At the ML-r2SCAN meta-GGA level, Ag<sub>3</sub>AlIn<sub>4</sub>Sr<sub>2</sub> (P-4m2, No. 115) shows a ρλ along the worst axis of 24.7 ×10⁻¹⁶ Ω m².